Surrogate-model predictions

Fm-3m Li2Se(111) on Pnma GeSe(001) by ML-estimated r2SCAN+rVV10 => ideal work of separation (W_sep) 0.27 J/m^2
LaOF(001)/LiF(100) interface by ML-estimated r2SCAN+rVV10 => ideal work of separation (W_sep) 0.55 J/m^2
TiNiSn(110)/LaYO₃(100) interface by ML-estimated r2SCAN+rVV10 => ideal work of separation (W_sep) 2.24 J/m^2
Bi₂GeTe₄(0001)/ZrSe₃(001) interface by ML-estimated r2SCAN+rVV10 => ideal work of separation (W_sep) 0.29 J/m^2